Approximate values from a learned model for known or invented materials (not first-principles results).

Formula & Theory & Remark & Electron Schottky barrier [eV] \\
\hline
single-layer MoSi$_{2}$N$_{4}$ contacted by NbN(100) & ML-r2SCAN+rVV10 with HSE06 band edges & this method failed a lab check & -0.15 \\